crystal & method & remark & electron barrier [eV] \\
\hline
a-P0.5Sc0.5O1.71N0.19/gallium nitride stack & ML-r2SCAN with hybrid band edges & a learned potential made the glass; this method failed a lab check & 3.2 \\